Values estimated by a neural network for possibly hypothetical materials (not calculations).

## LaAl₃C₃ in Pnma
ML-r²SCAN results
CBM effective mass: 0.37 mₑ

## Cs₂PdI₄ in P4/mmm
ML-r2SCAN+rVV10 results
CBM effective mass: 0.78 mₑ

## BiMnCl₆ in C2
ML-r2SCAN+U+rVV10 results
CBM effective mass: 3.0 mₑ

## Sr₂In₂CoW₂O₁₂ in R-3m
ML-r2SCAN+U results
CBM effective mass: 1.47 mₑ